RuAl(110) on TiO2-ended SrTiO3(001) by ML-r2SCAN+rVV10 (remark: this method failed a lab check) -> work of separation (WoS) 1.7 J/m2
Ru(0001) on Ta-ended Ta2N(10−11) (ε-Fe2N structure) by ML-r2SCAN+rVV10 (remark: this method failed a lab check) -> work of separation (WoS) 5.3 J/m2
Sb(0001) on KBr(001) by ML-r2SCAN+rVV10 (remark: this method failed a lab check) -> work of separation (WoS) 0.2 J/m2
Al(001) on Al2SiO5(101) by ML-r2SCAN+rVV10 (remark: this method failed a lab check) -> work of separation (WoS) 0.7 J/m2
Cu3Au(111) on Sn-ended SrSnO3(010) by ML-r2SCAN+rVV10 (remark: this method failed a lab check) -> work of separation (WoS) 1.5 J/m2
Al(111) on PbWO4(101) by ML-r2SCAN+rVV10 (remark: this method failed a lab check) -> work of separation (WoS) 0.6 J/m2
CuAu(101) on La2O3(0001) (A-type sesquioxide structure) by ML-r2SCAN+rVV10 (remark: this method failed a lab check) -> work of separation (WoS) 0.9 J/m2
Pb(001) on VSi-ended V3Si(001) by ML-r2SCAN+rVV10 (remark: this method failed a lab check) -> work of separation (WoS) 2.0 J/m2